{"compound": "CaEuCl4", "space_group": "P2/m", "method": "ML-r2SCAN+rVV10", "effective mass of electrons [m_0]": 0.8}
{"compound": "amorphous SiO2/HfO2 with an oxide layer of 75% Th and 25% Tl", "method": "ML-r2SCAN meta-GGA", "remark": "a learned potential made the glass; this method failed a lab check; the HfO2 is largely crystalline", "ΔVth [V]": -0.56}